Surrogate-model predictions for real and hypothetical materials (not calculations):

[ML-r2SCAN meta-GGA] Cd in Ti at 800 K: free energy change per solute atom on segregation from the bulk to grain boundaries = -0.25 eV
[ML-r2SCAN meta-GGA] W₃Si/hafnium silicate stack (remark: a learned potential made the glass; this method failed a lab check): effective work function (EWF) = 4.33 eV
[ML-r2SCAN+rVV10] Ce5SbTe5 in C2/m: ω_p = 1.34 eV
[ML-r2SCAN+rVV10] monolayer SnS on Ga(010): unrelaxed W_sep = 0.96 J m-2
[ML-r2SCAN meta-GGA] La₄InSi in P2₁/m: ω_p = 1.75 eV
[ML-r2SCAN meta-GGA] Sr₅InZn₂ in I4/mcm: formation enthalpy = -0.26 eV/atom
[ML-r2SCAN meta-GGA] YSrGe(112̄2) surface in P6₃mc: workfunction = 2.81 eV
[ML-r2SCAN meta-GGA] film of Au₂Bi on silicon (111): interfacial energy γ = 0.28 J m-2
[ML-r2SCAN+rVV10] a-GeAsSbS (atomic ratio Ge:As:Sb:S = 26:18:12:44) (remark: a learned potential made the glass): volumetric mass density = 3.90 g/cm^3
[ML-r2SCAN meta-GGA] AtCuGa₂S₄ in I4̄, neutral Cu vacancy defect (VCu), in the copper-rich limit: formation energy E_f = 0.93 eV
[ML-r2SCAN meta-GGA] Mg₂Au₂C in P6/mmm: B_0 = 103 GPa
[ML-r2SCAN meta-GGA] Cu₇AgGe₄S₁₂ in Ama2: shear modulus G = 32.0 GPa
[ML-r2SCAN meta-GGA] Nb2AlC on AlAs(110): interfacial energy γ = 0.91 J m-2
[an ML model of a dielectric-dependent hybrid+SOC] interface of β-(AlₓGa₁₋ₓ)₂O₃ (x = 0.375) with β-(AlₓIn₁₋ₓ)₂O₃ (x = 0.75) on a (2̄01) β-Ga₂O₃ substrate (remark: this method failed a lab check): conduction band lineup (second layer measured from the first layer) = 0.43 eV
[ML-r2SCAN+rVV10] monolayer ZrSe2 on Sb(01-12): unrelaxed W_sep = 0.36 J m-2
[ML-r2SCAN+rVV10 with HSE06 band edges] cesium fluoride (100)/hafnium oxide (001) (Pbca) heterojunction, lattice match 2: valence band lineup (film measured from the substrate) = -0.32 eV
[ML-r2SCAN meta-GGA] Nb₃O(011̄2) surface in R3̄c: γ_surf = 2.11 J m-2
[ML-r2SCAN meta-GGA] SrBiSbO₆ in P312: formation enthalpy = -1.77 eV/atom
[ML-r2SCAN meta-GGA] Al₃Pt/silica stack (remark: a learned potential made the glass; this method failed a lab check): effective work function (EWF) = 3.94 eV
[ML-r2SCAN+rVV10] palladium disulfide monolayer contacted by zinc (0001): unrelaxed W_sep = 0.48 J m-2
[ML-HSE06 hybrid DFT] AcBiAs₂ in Pnma: formation enthalpy = -0.86 eV/atom
[ML-r2SCAN+rVV10] KNa₂Al₂Ga₅Te₁₂ in Pnnm (remark: without LO-TO splitting): highest-frequency Γ mode without LO–TO splitting = 329 cm^-1
[ML-r2SCAN+rVV10] Sr₄Al₂Ge₂AsP in P2₁/c: CBM effective mass = 0.48 m0
[ML-r2SCAN meta-GGA] Ti₅Rh₄Te in P4/mmm: ω_p = 3.34 eV
[ML-r2SCAN meta-GGA] NbMnIn2 in Fm-3m: formation enthalpy = 0.05 eV/atom
[ML-HSE06 hybrid DFT] Ca₂MgS₃ in Immm, Ca-on-S antisite (CaS) (remark: further charges may be stable): charge-state transition level (−1/0) referenced to the VBM = 3.34 eV
[ML-r2SCAN+rVV10] LiMg₆In₂AlTe₉ in P2₁: shear modulus G = 11.6 GPa
[ML-r2SCAN meta-GGA] Pr₃O₄ in P3̄1m (remark: 4f levels left out): estimated bandgap = 0.09 eV
[ML-r2SCAN meta-GGA] Sc11Al6In3Au4 in P21/m: B_0 = 88 GPa
[ML-r2SCAN with HSE06's shift] a-Si–Al–B–O (18.5 at.% Si, 10.9 at.% Al, 6.9 at.% B and 63.7 at.% O) (remark: a learned potential made the glass; this method failed a lab check): estimated Tauc gap = 6.88 eV
[ML-r2SCAN+rVV10] LaAgSe₂ in P4̄2₁m, for T = 300 K: lattice thermal conductivity without isotope scattering = 1.08 W/mK
[ML-r2SCAN meta-GGA] Pb₂Ir₃Sn in P3̄m1: shear modulus G = 35.8 GPa